Machine-learning estimates, not calculations

At the estimated HSE06 level, the vacancy–Sn complex (V_C–Sn_Si) in 4H-SiC shows a binding energy (positive if they attract) (between neutral defects) of 1.66 eV.